formula & symmetry & system & method & remark & result \\
\hline
glassy yttrium hafnium strontium oxide (Y$_{0.84}$Hf$_{0.11}$Sr$_{0.05}$O$_{1.53}$) & - & - & ML-r2SCAN & a learned potential made the glass & DC dielectric constant 18.3 \\
tetragonal ScCoIn$_5$ & P4/mmm & - & ML-r2SCAN & - & estimated band gap 0.00 eV \\
amorphous Si89Mg11 oxynitride with 36% N & - & - & ML-HSE06 & a learned potential made the glass & estimated electronic gap counting tail states 4.52 eV \\
tetragonal VAu$_4$ & I4/mmm & - & ML-r2SCAN & - & formation enthalpy -0.09 eV per atom \\
orthorhombic CrUO$_4$ & Pbcn & - & ML-r2SCAN+U & - & estimated band gap 1.61 eV \\
monolayer BiOBr on VTe2 & - & - & ML-r2SCAN+rVV10 with HSE06 band edges & this method failed a lab check & barrier height Φ$_{Bn}$ -0.01 eV \\
monoclinic C$_7$H$_{11}$BrN$_2$OS & C2 & - & ML-r2SCAN+rVV10 & - & effective mass (holes) 7.3 m_e \\
hexagonal MgSe & P6$_3$mc & - & ML-r2SCAN & - & isotopically pure average lattice thermal conductivity at 300 K (r2SCAN, BTE) 25.8 W m⁻¹ K⁻¹ \\
GaGeSbSe & P3m1 & - & ML-HSE06 & - & clamped-ion dielectric permittivity ε(∞) 10.1 \\
cubic RuP$_3$ & Im$\bar{3}$ & - & ML-r2SCAN & - & formation enthalpy -0.45 eV per atom \\
Ir & Fm-3m & dilute Rh solute & ML-r2SCAN & - & E$_{sol}$ relative to the pure solute element -0.09 eV \\
amorphous Hf0.6La0.4O1.54N0.17 on 4H-SiC & - & - & ML-r2SCAN with hybrid band edges & a learned potential made the glass; this method failed a lab check & conduction band discontinuity (Hf$_{0.6}$La$_{0.4}$O$_{1.54}$N$_{0.17}$ relative to 4H-SiC) 0.48 eV \\
Ce4InGa & C2/c & - & ML-r2SCAN & - & formation enthalpy -0.36 eV per atom \\
orthorhombic Li$_2$Tl$_3$Bi$_3$S$_{10}$ & Pnma & (001) slab & ML-r2SCAN+rVV10 & - & ionization energy 5.80 eV \\
film of Os(0001) on LaScO$_3$(001) (orthorhombic perovskite structure) & - & - & ML-r2SCAN+rVV10 with HSE06 band edges & - & barrier height Φ$_{Bn}$ 2.51 eV \\
glassy Se-As-Sb (26 at.% As and 10 at.% Sb, balance Se) & - & - & ML-r2SCAN+rVV10 & a learned potential made the glass & Young's modulus 15.6 GPa \\